However they are worded, all statements below give machine-learned estimates of the named method's results, not calculations or measurements. Some random noise has been added.

Question: For platinum monogermanide on silicon(100) with the S_i defect at the interface (remark: an idealized interface), what is the minimum segregation energy (interface minus semiconductor interior, at the most favourable site) in ML-estimated r²SCAN? Answer: -3.01 eV.
The table lists the ML-estimated r²SCAN best-site segregation energy for one Ga atom in place of a host Si atom at the interface of silicon(100) with an overlayer of erbium arsenide (remark: an idealized interface) as -1.2 eV.
Entry for substitutional Te on the Si site where ScZn12 meets silicon(111) (remark: an idealized interface): ML-estimated r²SCAN segregation energy (minimum dopant energy over interface sites minus its energy within the semiconductor) = about -1.0 eV.
System: interstitial Zn where niobium monosulfide meets silicon(100) (remark: an idealized interface); functional: ML-estimated r²SCAN; interface segregation energy (referenced to the dopant inside the semiconductor, negative if the best interface site attracts it): -1.9 eV.
Result for one Bi atom in place of a host Si atom where niobium-germanium meets silicon(100) (remark: an idealized interface), ML-estimated r²SCAN level, interface segregation energy (referenced to the dopant inside the semiconductor, negative if the best interface site attracts it): -1.3 eV.
Checked the ML-estimated r²SCAN dopant segregation energy for one Co atom in an interstitial position at the junction of TaRu and SiGe(100) (remark: an idealized interface) and got -2.93 eV.
Checked the ML-estimated r²SCAN best-site segregation energy for a single Zr interstitial at the junction of dinickel germanide and silicon(110) (remark: an idealized interface) and got about -2.29 eV.
For substitutional Te at the silicon(111) face beneath a layer of IrGe (remark: an idealized interface), ML-estimated r²SCAN gives the bulk-to-interface segregation energy as -1.4 eV.
For the segregation energy (minimum dopant energy over interface sites minus its energy within the semiconductor) of ScRh on SiGe(110) with Sb on the Si sublattice at the interface (remark: an idealized interface), ML-estimated r²SCAN yields -1.2 eV.
What does ML-estimated r²SCAN give for the segregation energy (best interface site versus semiconductor bulk, negative values favour pile-up) of an extra N atom between lattice sites where yttrium dodecaboride meets SiGe(110) (remark: an idealized interface)? -2.43 eV.
The ML-estimated r²SCAN data give the segregation energy (best interface site versus semiconductor bulk, negative values favour pile-up) for a single Nb interstitial at the interface that germanium(110) forms with scandium (remark: an idealized interface) as about -2.75 eV.
The short answer is that the ML-estimated r²SCAN segregation energy (energy change on moving the dopant from inside the semiconductor to its most stable interface site) for tungsten disilicide (MoSi2 type) on SiGe(100) with the Ti interstitial at the interface (remark: an idealized interface) is about -2.2 eV.
What does ML-estimated r²SCAN give for the bulk-to-interface transfer energy (dopant energy at the best interface site minus that in the semiconductor) of the Mg-on-Ge substitution placed at the lithium-on-germanium(110) interface (remark: an idealized interface)? -1.3 eV.
The segregation energy (final minus initial energy as the dopant leaves the semiconductor interior for the best interface site) for the Se_Si substitutional defect at the tantalum digermanide/silicon(100) interface (remark: an idealized interface), according to ML-estimated r²SCAN, is -1.9 eV.
The ML-estimated r²SCAN value of the best-site segregation energy for a substitutional As atom placed at the titanium carbide (rock salt)-on-germanium(111) interface (remark: an idealized interface) is about -1.34 eV.
